Estimates, from a fitted model

For each compound: ML-estimated formation enthalpy [eV per atom]; ML-estimated highest zone-centre phonon frequency [cm⁻¹]; ML-estimated volume per atom [Å³ per atom]; ML-estimated shear modulus [GPa]
Ce2FeTi3 intermetallic | -0.13 280 20.9 20.9
neodymium vanadium oxide Nd3VO7 | -3.44 800 14.13 59
Yb2Se2O (space group P21/c) | -2.49 370 20.5 31.9
Mn2FeNi intermetallic | -0.10 270 12.41 66
CuH2N | -0.05 3000 9.49 16.9
Sr2Pd intermetallic | -0.44 130 34.1 11.1
CaHN | -0.86 3200 12.37 31.9
GaAg2 intermetallic | -0.05 180 16.64 29.2
calcium cerium ytterbium oxide CaCe0.95Yb0.05O2.975 | -3.57 620 14.54 60
Tl2Sb2CF13 | -2.20 950 16.69 7.3
cadmium nitride CdN3 | 0.53 2000 14.73 15.5
RbSe | -1.09 220 39.7 7.4
EuOF | -3.81 450 13.79 56
potassium molybdenum nitride K3MoN3 | -0.48 980 20.0 16.7
NbSn intermetallic | -0.25 270 21.1 65
zinc germanide ZnGe | 0.01 230 18.66 36.1